Estimated by a model fitted to DFT

{"formula": "Si2N2O", "sg": "Cmc21", "case": "Al migration by the interstitial mechanism, orthorhombic, charge -1", "xc": "estimated r2SCAN", "hopping barrier for long-range diffusion [eV]": 1.41}
{"formula": "Al2O3", "sg": "R-3c", "case": "Ta interstitial in the +3 charge state, corundum", "xc": "ML-predicted r2SCAN", "migration barrier [eV]": 3.45}
{"formula": "4H-SiC", "case": "vacancy-mediated Cr_Si (V_Si partner) in the +3 charge state", "xc": "ML-estimated HSE06", "migration barrier [eV]": 5.74}
{"formula": "LaAlO3", "sg": "R-3c", "case": "+2 state of Cd(i), rhombohedral", "xc": "surrogate r2SCAN", "rate-limiting migration barrier [eV]": 1.2}
{"formula": "zinc-blende AlAs", "case": "Ge in interstitial configuration in the 0 charge state", "xc": "ML-predicted r2SCAN", "kinetic barrier to long-range diffusion [eV]": 0.96}
{"formula": "In2O3", "sg": "Ia-3", "case": "Ge interstitial with charge +4, bixbyite", "xc": "ML-predicted r2SCAN", "rate-limiting migration barrier [eV]": 1.5}
{"formula": "GaN", "sg": "P63mc", "case": "Ag_int, q = +1, wurtzite", "xc": "estimated HSE06", "migration energy [eV]": 0.82}
{"formula": "rhombohedral yttrium oxyfluoride", "case": "interstitial vanadium diffusion, net charge 0", "xc": "ML-HSE06 hybrid DFT", "migration barrier [eV]": 1.78}